These notes report only estimates from a machine-learned model of what the named methods would give, not calculations or measurements. Some random noise has been added.

The surrogate HSE number for the binding energy of the complex for neutral pair from neutral constituents (positive if bound) of a Pt atom occupying a Ga lattice site adjacent to a C atom occupying a Ga lattice site (Pt(Ga)–C(Ga)) in CuAu-I ordered In0.5Ga0.5As (long-range-ordered alloy) is about 0.7 eV.
The table lists the surrogate HSE E_bind for neutral defects (positive = bound) for Hf replacing Cd complexed with a vacancy on the Te sublattice in cadmium telluride as 0.3 eV.
Property: binding energy of the complex (energy cost of separating the pair) for neutral pair from neutral constituents; system: Au on Ga's site next to interstitial H in zinc-blende GaSb (F-43m); surrogate HSE value: 1.4 eV.
For reference, the surrogate HSE binding energy (positive if they attract) (between neutral defects) for F on O's site next to Nb on La's site in hexagonal La2O3 (P-3m1) is 1.08 eV.
For the pair binding energy (positive = bound) for neutral defects of interstitial nitrogen adjacent to interstitial ruthenium in cubic ZnTe (F-43m), surrogate HSE yields 3.2 eV.
Entry for Re on Cu's site next to Sr on Cu's site in Cu2O (Pn-3m): surrogate HSE Eb (neutral pair from neutral constituents, positive means attraction) = 1.0 eV.
For a Co–vacancy defect pair (Co_{i}–V_{As}) in CuAu-I ordered In0.5Ga0.5As (ordered alloy), the pair binding energy for neutral defects (energy released on pairing) expected from surrogate HSE is 1.6 eV.
Entry for interstitial Fe next to interstitial Li in cubic Sc2O3 (Ia-3): surrogate HSE binding energy (positive if they attract) (between neutral defects) = 0.4 eV.
Next is N on S's site next to W on Mo's site in 2H-MoS2 (P63/mmc), where surrogate HSE puts the pair binding energy (> 0 is attractive) for neutral pair from neutral constituents at about 0.53 eV.
If you need the E_bind (positive = bound) for neutral defects for Ta on B's site next to interstitial N in BN (F-43m), surrogate HSE gives about 3.64 eV.
Turning to a nearest-neighbor O_S–C_S pair in 2H-MoS2, the surrogate HSE binding energy E_b for neutral pair from neutral constituents (> 0 is attractive) amounts to 0.2 eV.
Density functional theory with surrogate HSE puts the binding energy (positive if they attract) (between neutral defects) for tantalum at an interstitial site adjacent to silicon on the oxygen site (Ta$_\text{i}$–Si$_\text{O}$) in bixbyite indium(III) oxide (Ia$\bar{3}$) at 2.0 eV.
The surrogate HSE number for the E_bind for neutral defects (energy released on pairing) of a substitutional bromine impurity at the oxygen site paired with hafnium in an interstitial position in beta-gallium sesquioxide (No. 12) is -1.6 eV.
Here the association energy (neutral pair from neutral constituents, positive means attraction) for a complex of a substitutional phosphorus impurity at the oxygen site and a substitutional beryllium impurity at the silicon site in quartz (silica) (P3_221) is given by surrogate HSE as 4.6 eV.
